# A fitted model's guesses for known or invented materials

fcc Au, dilute-limit Ni incorporation
functional: ML-r²SCAN
solution enthalpy referenced to the pure solute element: 0.54 eV